{"compound": "bilayer TaMnTe4", "method": "ML-r2SCAN+rVV10", "remark": "this method failed a lab check", "work of separation [J m-2]": 0.356}